Estimates, from a fitted model

ML-estimated band gap energy [eV]
SiO1.88S0.12 (P3_221), 7.73
Li2CdSiSe4, 2.82
Be6.75Al0.75P4Cl6, 3.07
NiSe0.96O0.04, 0.21
Rb2BaNb2Se10.94S0.06, 1.51
Sr2MnGe2Se6O, 2.41
K0.05Ne0.95, 17.07
C7Br0.96Cl0.04NF4, 2.63